Surrogate-model predictions:

[ML-r2SCAN+U and HSE06] GdTiVO5 (C2/c): electronic part of the relative permittivity (εel) = 4.82
[ML-r2SCAN] Ag2BaSnS4 (I-4): electronic part of the relative permittivity (εel) = 6.21
[ML-r2SCAN and HSE06] triclinic neodymium copper tungsten oxide (NdCuW2O8) (P-1): electronic part of the relative permittivity (εel) = 4.37
[ML-r2SCAN] tetragonal GaTaO4 (gallium tantalate) (I41/a): electronic part of the relative permittivity (εel) = 4.85
[ML-HSE06] orthorhombic cesium aluminum bismuth oxide (Cs2Al2Bi2O7) (Imm2): electronic part of the relative permittivity (εel) = 3.13
[ML-r2SCAN] NaBa4CuO4(CO3)2 (I-42m): electronic part of the relative permittivity (εel) = 3.53
[ML-HSE06] rhombohedral Bi6TeO12 (R-3): electronic part of the relative permittivity (εel) = 5.11
[ML-HSE06] Ba2TiF8 (C2): electronic part of the relative permittivity (εel) = 2.37
[ML-r2SCAN] Na2Ag2H2CN2 (I4/mmm): high-frequency dielectric constant ε∞ (r2SCAN) = 4.64
[ML-HSE06] tetragonal strontium calcium silver oxide (Sr4CaAg2O8) (I4/mmm): electronic part of the relative permittivity (εel) = 4.27
[ML-r2SCAN] orthorhombic cesium magnesium scandium sulfide (CsMgScS3) (Cmcm): high-frequency dielectric constant ε∞ (r2SCAN) = 4.50
[ML-HSE06] orthorhombic Cs2Rb2CaNb4Cl18 (P212121): electronic part of the relative permittivity (εel) = 3.40